## NbAuAl (No. 6)
ML-r²SCAN results
energy of formation: -0.4 eV/atom

## Ru12B3As (No. 123)
ML-r²SCAN results
energy of formation: 0.0 eV/atom

## Rb15Ir3Rh2F40 (No. 21)
ML-r2SCAN+rVV10 results
energy of formation: -2.4 eV/atom

## Sc6RhAg5 (No. 65)
ML-r²SCAN results
energy of formation: -0.4 eV/atom

## LiAlC (F-43m)
ML-r2SCAN+rVV10 results
energy of formation: -0.2 eV/atom

## Bi2GeS5 (No. 9)
ML-r2SCAN+rVV10 results
energy of formation: -0.4 eV/atom

## Sc6RhAs3S2 (No. 99)
ML-r²SCAN results
energy of formation: -1.6 eV/atom

## YPtSi (No. 174)
ML-r²SCAN results
energy of formation: -1.3 eV/atom